formula & method & ideal work of separation (unrelaxed) [J/m^2] \\
\hline
1L-HfSe2 contacted by ZrN(100) & ML-r2SCAN+rVV10 & 1.46 \\